Surrogate-model predictions (not calculations):

formula  symmetry  theory  formation enthalpy [eV per atom]
TaNb₆Mo  No. 225  ML-r²SCAN  -0.01
HfH₄C₃N₈  No. 14  ML-r2SCAN+rVV10  -0.22